Q: What does ML-DFT-r2SCAN give for PtAl2Ba in P4/mmm?
A: The modulus of elasticity in shear is 30 GPa.

Task: estimate the ML model of a dielectric-dependent hybrid+SOC result for the junction between β-Ga2O3 and β-Al0.75In0.5Ga0.75O3, pseudomorphic on β-AlIn0.25Ga0.75O3(−201) (remark: this method failed a lab check).
Answer: Ev(β-Ga2O3) - Ev(β-Al0.75In0.5Ga0.75O3) -0.3 eV

Q: What does ML-DFT-r2SCAN give for InPdSc4Zn2 in R-3m, #166?
A: The intraband plasma frequency is 3.7 eV.

Task: estimate the ML-r2SCAN+rVV10 result for cubic GaAs(111)A deposited on trigonal La2O2S(0001), lattice match 3 (remark: this method failed a lab check).
Answer: W_sep 1.1 J m⁻²

Task: estimate the ML-DFT-r2SCAN result for an amorphous SiO2–HfO2 dielectric stack incorporating a layer of Mo–Ba–O with cation fractions of 75% Mo and 25% Ba (remark: a learned potential made the glass; this method failed a lab check; the HfO2 is largely crystalline).
Answer: change in threshold voltage -0.67 V

Q: What does ML-DFT-HSE06 give for a sulfur interstitial in Be2CdS4Zn in I-42d, #122 (remark: further charges may be stable)?
A: The (+/0) charge transition level above the VBM is 0.7 eV.

Q: What does ML-r2SCAN+rVV10 give for MgSi4C4O in P-3m1?
A: The electron band mass is 0.4 m_0.

Task: estimate the ML-r2SCAN+rVV10 result for SbSe4Y in Cc, #9 (300 K).
Answer: isotope-pure lattice thermal conductivity (LTC) 1.2 W/m-K

Task: estimate the ML-r2SCAN+rVV10 result for Tl2UO2F4 in C2/m.
Answer: enthalpy of formation -2.9 eV atom⁻¹

Task: estimate the ML model of a learned potential result for amorphous As42Se58.
Answer: density 4.2 g/cm3

Q: What does ML-r2SCAN+rVV10 give for amorphous Si0.68Hf0.22Ti0.1O2 (remark: a learned potential made the glass)?
A: The modulus of elasticity is 72 GPa.

Q: What does ML-r2SCAN+rVV10 with HSE06 band edges give for P63/mmc Ti2AlC(0001) on I-42d ZnGeAs2(110) (remark: this method failed a lab check)?
A: The ΦBn is 0.4 eV.

Task: estimate the ML-r2SCAN+rVV10 result for Zr(0001) on NaF(110) (rock salt structure) (remark: this method failed a lab check).
Answer: W_sep 1.0 J m⁻²

Task: estimate the ML-DFT-r2SCAN result for AgO6RuSr2 in R3, #146 (remark: without LO-TO splitting).
Answer: highest optical phonon frequency at Γ 626 cm^-1

Task: estimate the ML-DFT-r2SCAN result for BGa7N8 in Cm, #8.
Answer: electronic part of the relative permittivity at the r²SCAN level 5.4

Q: What does ML-r2SCAN+rVV10 give for amorphous Zr0.53Si0.3Sr0.12Ti0.05OxNy (N/(N+O) = 0.32) (remark: a learned potential made the glass)?
A: The density is 4.6 g/cm3.